{"formula": "amorphous Sn55Cu45 oxide", "xc": "ML-r2SCAN+rVV10", "remark": "a learned potential made the glass", "mean bond length [Å]": 2.078}
{"formula": "HfO2–ZrO2–Al2O3–SiO2 glass (70.2 mol% HfO2, 20.9 mol% ZrO2, 4.7 mol% Al2O3, 4.2 mol% SiO2)", "xc": "ML-r2SCAN+rVV10", "remark": "a learned potential made the glass", "mean bond length [Å]": 2.079}
{"formula": "TeO2–TiO2–ZrO2–Ta2O5 glass (55.5 mol% TeO2, 26.2 mol% TiO2, 13.6 mol% ZrO2, 4.7 mol% Ta2O5)", "xc": "ML-r2SCAN+rVV10", "remark": "a learned potential made the glass", "mean bond length [Å]": 1.976}
{"formula": "Si0.56Al0.35La0.09O0.91N0.58 glass", "xc": "ML-r2SCAN+rVV10", "remark": "a learned potential made the glass", "mean bond length [Å]": 1.871}